* PbNaFrCl6 (P312): ML-HSE06 estimated bandgap energy 3.01 eV
* non-crystalline Si0.83Mg0.17O1.308N0.348: ML-r2SCAN (remark: a learned potential made the glass) formation energy -2.45 eV atom⁻¹
* non-crystalline Sn9Si31Te60: ML-r²SCAN+rVV10 (remark: a learned potential made the glass) Young's modulus (Y) 20.0 GPa
* amorphous Se51Ta49 oxide: ML-r2SCAN (remark: a learned potential made the glass) formation energy -2.21 eV atom⁻¹
* Ta2MgDy2Ca3O12 (P1): ML-r2SCAN (remark: 4f levels left out) estimated bandgap energy 4.70 eV
* Ni4TiSc8Ge3O24 (P2_1): ML-r²SCAN+U and HSE06 low-frequency dielectric constant 16.1
* Mg8As3PN12 (I4/mmm), vanadium substituting for Mg: ML-HSE06 (remark: further charges may be stable) transition level ε(0/-1) measured from the VBM 2.44 eV
* Al2SrGeSb4 (I-4): ML-HSE06 estimated bandgap energy 0.13 eV
* Mg5Te4O (105) (Immm), from the bulk band edges: ML-r2SCAN ionization potential (IP) 4.84 eV
* amorphous SiO2/HfO2 gate stack with 75% Ta–25% Ag oxide dipole layer: ML-r2SCAN (remark: a learned potential made the glass; this method failed a lab check; the HfO2 is largely crystalline) ΔVth -0.496 V
* As2O3F4 (Cmcm): ML-HSE06+D3 estimated bandgap energy 4.45 eV
* Sn4Cu4Sm3 (Immm): ML-r2SCAN (remark: 4f levels left out) estimated bandgap energy 0.00 eV
* non-crystalline 37Bi2O3·63SiO2: ML-r²SCAN with HSE06's shift (remark: a learned potential made the glass; this method failed a lab check) estimated band gap energy by the Tauc method 3.98 eV
* BaCoGe (P4/nmm): ML-r²SCAN+rVV10 formation energy -0.34 eV atom⁻¹
* Sr2ScCo3Si6Ni3 (P6_3/mmc): ML-r2SCAN formation energy -0.57 eV atom⁻¹
* amorphous Ta60Ni23La17 oxide: ML-r2SCAN (remark: a learned potential made the glass) DC dielectric constant 19.0
* ZrPbO3 (R3m): ML-r2SCAN ε_elec from r2SCAN 5.55
* C26H16N2S2 (P-1): ML-r2SCAN ε_elec from r2SCAN 3.87
* BaTe(100) contacted by YSi(010): ML-r²SCAN+rVV10 with HSE06 band edges (remark: this method failed a lab check) barrier height ΦBn 0.10 eV
* Nb3Te/c-BN(001) contact: ML-r²SCAN with HSE06 band edges (remark: this method failed a lab check) barrier height ΦBn 3.42 eV
* CaPF6 (C2/m), (001) surface, from the bulk band edges: ML-HSE06 ionization potential (IP) 7.24 eV
* Ba2BN2H (Pnma): ML-r2SCAN bulk modulus B 47.1 GPa
* Zn0.6Si0.4O1.02N0.25/4H-SiC stack: ML-r²SCAN with hybrid band edges (remark: a learned potential made the glass; this method failed a lab check) conduction-band offset ΔEc (Zn0.6Si0.4O1.02N0.25 relative to 4H-SiC) -0.09 eV
* Ta2MgO5 (P2/c): ML-r2SCAN formation energy -2.90 eV atom⁻¹